ML-DFT-r2SCAN gives V$_2$W$_2$O$_9$ [Cc] an integrated intensity of the strongest infrared absorption band of 2329 km/mol.

ML-DFT-r2SCAN gives Y4Hf8Sb3P6 [P4/mmm] a formation energy with SOC of -1.17 eV atom⁻¹.

ML-DFT-r2SCAN gives LaRuGe [P4/nmm] an elastic constant C$_{44}$ of 23.4 GPa.

ML-r²SCAN+rVV10 shifted to the HSE06 gap gives MgInAlTe$_2$Se$_2$ [P1] a birefringence at a wavelength of 589 nm of 0.105.

ML-r²SCAN+rVV10 shifted to the HSE06 gap gives C14F16S4 [P-1] a Δn (long-wavelength limit) of 0.51.

ML-r²SCAN with HSE06 band edges predicts that a N self-interstitial (N$_{i}$) in Ir$_3$AlN$_4$ [Cm] (defect formation energy minimized over growth conditions) (remark: further charges may be stable) has a defect formation energy at the valence band maximum (q = 0) of 4.20 eV.

ML-r²SCAN+rVV10 gives Sc8Bi6SbAs [R3] a plasma frequency along the direction where it is lowest of 1.94 eV.

ML-DFT-r2SCAN gives AgSr$_{15}$Ir$_8$Nb$_8$O$_{48}$ [P1] a max. atomic moment of 0.251 μB.

ML-r²SCAN+rVV10 shifted to the HSE06 gap predicts that C7H10O4Se2 [Cc] has a refractive index at 589 nm of 1.82.

ML-DFT-r2SCAN gives YZr$_2$Ti$_2$Ga$_2$Rh [Amm2] a Debye temperature of 344 K.

ML-r²SCAN+U predicts that FeAl2O4 [I41/amd] (at 300 K) has a κ$_{lat}$ (c axis) of 14.5 W m-1 K-1.

ML-DFT-r2SCAN gives Ni$_5$Au$_6$Zn [Immm] a largest intraband plasma frequency of 4.80 eV.